Estimates for ideal, clean interfaces

compound  theory  remark  result
Ni₃Sn₄(001) on a body-centered cubic W(100) substrate  estimated r2SCAN+rVV10  -  work of interfacial separation 3.56 J/m²
Pnma SrY2O4(001) on Fm-3m RbBr(110)  estimated r2SCAN+rVV10  -  work of interfacial separation 0.45 J/m²
Mg(101̄1) on a Sn(100) substrate  estimated r2SCAN+rVV10  -  work of interfacial separation 1.34 J/m²
Cmcm ZrSi2(010) on P6/mmm BaAg5(11-21)  estimated r2SCAN+rVV10  -  work of interfacial separation 2.04 J/m²
MgPd(110) on a VIr₃(100) substrate  estimated r2SCAN+rVV10  -  work of interfacial separation 3.8 J/m²
SnTe(110) on a Sm₂O₂Se(011̄1) substrate  estimated r2SCAN+rVV10  -  work of interfacial separation 0.31 J/m²
P-43n Ag3PO4(100) on Fm-3m RbI(100)  estimated r2SCAN+rVV10  -  work of interfacial separation 0.55 J/m²
Ag(001)–LaB₆(111) interface  estimated r2SCAN+rVV10  this method has passed no lab check, and failed one on pairs that react  work of separation (WoS) 1.37 J/m²
GaPO₄(101̄2) on a RbO(011) substrate  estimated r2SCAN+rVV10  -  work of interfacial separation 0.82 J/m²
YSi(010) on a MoN(112̄0) substrate  estimated r2SCAN+rVV10  -  work of interfacial separation 2.68 J/m²
Zr₃AlN(001) on an YB₆(111) substrate  estimated r2SCAN+rVV10  -  work of interfacial separation 2.51 J/m²
Pd₃Te₂(021) on a LuPd(100) substrate  estimated r2SCAN+rVV10  -  work of interfacial separation 3.75 J/m²
Re(0001)–β-gallia-type Al₂O₃(100) interface  estimated r2SCAN+rVV10  this method failed a lab check: a work of adhesion's change between two substrates  work of separation (WoS) 0.84 J/m²
R-3m LiCoO2(10-14) on I41/a BaMoO4(001)  estimated r2SCAN+rVV10  -  work of interfacial separation 0.83 J/m²
Cu(100) on a BaHfN₂(001) substrate  estimated r2SCAN+rVV10  this method failed a lab check: work of separation  work of interfacial separation 0.97 J/m²
Pd₄Se(100) on a ZnGa₂Se₄(100) substrate  estimated r2SCAN+rVV10  this method failed a lab check: work of separation  work of interfacial separation 1.54 J/m²
Au(111) on a Nb₄O₅(201) substrate  estimated r2SCAN+rVV10  -  work of interfacial separation 1.65 J/m²
Ca(111)–LiYF₄(112) interface  estimated r2SCAN+rVV10  this method failed a lab check: a work of adhesion's change between two substrates  work of separation (WoS) 0.6 J/m²
ThP(100) on a LaMg₃(110) substrate  estimated r2SCAN+rVV10  -  work of interfacial separation 1.5 J/m²
Nb(100) on an AuSn₄(001) substrate  estimated r2SCAN+rVV10  -  work of interfacial separation 2.93 J/m²
ZrRu(110) on a BeAl₂O₄(010) substrate  estimated r2SCAN+rVV10  this method failed a lab check: work of separation  work of interfacial separation 1.97 J/m²
cubic La(110) on a Cr(100) substrate  estimated r2SCAN+rVV10  -  work of interfacial separation 2.25 J/m²
Nb₆C₅(110) on a Pd₇Se₄(010) substrate  estimated r2SCAN+rVV10  -  work of interfacial separation 3.36 J/m²
Sb₂Se₃(100) on a CuCrO₂(11̄02) substrate  estimated r2SCAN+rVV10  -  work of interfacial separation 0.54 J/m²